Surrogate-model predictions

A lithium interstitial next to an yttrium-on-hafnium substitution in m-HfO2 was studied in ML-estimated HSE06 hybrid DFT (remark: shallow levels aren't counted), where its (1−/2−) charge transition level above the VBM equals 5.6 eV.
Within ML-HSE06 hybrid DFT, a nickel interstitial next to a palladium-on-silicon substitution in 3C-SiC in F-43m (remark: shallow levels aren't counted) is found to have a (0/1−) charge transition level above the VBM of 1.29 eV.
Te on O's site next to interstitial Ga in β-Ga2O3 in C2/m was studied in ML-predicted HSE06 hybrid DFT (remark: shallow levels aren't counted), where its (7+/5+) charge transition level above the VBM equals 0.21 eV.
A fluorine interstitial next to a titanium-on-aluminum substitution in α-Al2O3 in R-3c was studied in ML-HSE06 hybrid DFT (remark: shallow levels aren't counted), where its (2+/1+) charge transition level above the VBM equals 0.21 eV.